# Machine-learning estimates for real and hypothetical materials (not first-principles results)

- Na (110) coating on CeO2 (110): ML-r2SCAN+rVV10 interlayer distance at the interface 1.72 Å